| Formula | Theory | Remark | Work of separation W_sep [J/m2] |
|---|---|---|---|
| AgMg(110) on lithium phosphate (110) | ML-r2SCAN+rVV10 | this method failed a lab check | 0.46 |